A fitted model's guesses.

ML-DFT-r2SCAN run on Sc6AuIn5 [Cmmm] finished: N(EF) with SOC = 0.62 per eV per atom
ML-DFT-r2SCAN run on La2Au5Fe5 [Amm2] finished: N(EF) with SOC = 0.58 per eV per atom